Machine-learning estimates, not calculations

{"compound": "P63/mmc V2AlC(0001) on I4/mmm Dy2O2Te(103)", "method": "ML-predicted r²SCAN+rVV10", "remark": "this method failed a lab check: work of separation", "interface separation energy [J/m²]": 2.29}
{"compound": "PtSi(100) (Pnma) deposited on SrTl(100) (Pm-3m)", "method": "ML-predicted r²SCAN+rVV10", "interface separation energy [J/m²]": 2.39}
{"compound": "ThSe(100) (Fm-3m) deposited on Ti6Ge5(010) (Ibam)", "method": "ML-predicted r²SCAN+rVV10", "interface separation energy [J/m²]": 1.96}
{"compound": "I41md NbAs(103) on Pnnm CrB4(100)", "method": "ML-predicted r²SCAN+rVV10", "interface separation energy [J/m²]": 3.29}